Cu2Mg3 [#43] was studied in ML-DFT (r2SCAN), where its imaginary dielectric function ε2 (interband only) at 1.25 eV equals 46.
Mg3Tc2BiRh [#63] was studied in ML-r2SCAN+rVV10, where its imaginary dielectric function ε2 (interband only) at 1.25 eV equals 24.
Within ML-DFT (r2SCAN), Ca2La2Cr3Co [#123] is found to have an imaginary dielectric function ε2 (interband only) at 1.25 eV of 25.
Hf3AgAu2 [#123] was studied in ML-DFT (r2SCAN), where its imaginary dielectric function ε2 (interband only) at 1.25 eV equals 22.
Within ML-DFT (r2SCAN), CaV2Ir2 [#139] is found to have an imaginary dielectric function ε2 (interband only) at 1.25 eV of 23.
VAlAsO [#129] was studied in ML-DFT (r2SCAN), where its imaginary dielectric function ε2 (interband only) at 1.25 eV equals 8.
Within ML-DFT (r2SCAN), Sr4InAsS2 [#187] is found to have an imaginary dielectric function ε2 (interband only) at 1.25 eV of 4.5.
Within ML-DFT (r2SCAN), La2Cu6P5 [#139] is found to have an imaginary dielectric function ε2 (interband only) at 1.25 eV of 17.
Ca2TiPt4Ge3 [#115] was studied in ML-DFT (r2SCAN), where its imaginary dielectric function ε2 (interband only) at 1.25 eV equals 21.
YCa2Cu [#63] was studied in ML-r2SCAN+rVV10, where its imaginary dielectric function ε2 (interband only) at 1.25 eV equals 23.
Ca3RhCr2O9 [#123] was studied in ML-DFT (r2SCAN), where its imaginary dielectric function ε2 (interband only) at 1.25 eV equals 3.5.
TiNiZn2 [#216] was studied in ML-DFT (r2SCAN), where its imaginary dielectric function ε2 (interband only) at 1.25 eV equals 37.